Li5DyMo2O8 (Pnma) by ML-r2SCAN+U => effective mass of holes 5.3 m_e
Ba4Mn3HfO12 (R-3m) by ML-r2SCAN+U => effective mass of holes 3.4 m_e
Li4BeH6 (Cc) by ML-r²SCAN => effective mass of holes 2.19 m_e
Na13Ca7AmAs7O34 (P-1) by ML-r²SCAN => effective mass of holes 32 m_e
CsPrCdO3 (Cmcm) by ML-r2SCAN+rVV10 => effective mass of holes 2.78 m_e
Fr6Ga2B6Se3S20 (P-1) by ML-r²SCAN => effective mass of holes 7.9 m_e
PdP2S6 (C2) by ML-r2SCAN+rVV10 => effective mass of holes 1.39 m_e
Na4CrO5 (C2/c) by ML-r²SCAN => effective mass of holes 11.4 m_e
C8H5F3P2 (C2) by ML-r2SCAN+rVV10 => effective mass of holes 5.0 m_e
KCaCuHgS4 (P212121) by ML-r²SCAN => effective mass of holes 2.70 m_e
RhPTe (P213) by ML-r²SCAN => effective mass of holes 0.305 m_e
SnBrF (Pnma) by ML-r2SCAN+rVV10 => effective mass of holes 1.43 m_e
Rb3(SH)S (R-3m) by ML-r2SCAN+rVV10 => effective mass of holes 6.2 m_e
Ca3SiO5 (C222) by ML-r²SCAN => effective mass of holes 2.84 m_e
NaAg7Rh8S16 (Cm) by ML-r²SCAN => effective mass of holes 2.21 m_e
BaUCl6 (R-3) by ML-r2SCAN+U+rVV10 => effective mass of holes 24.9 m_e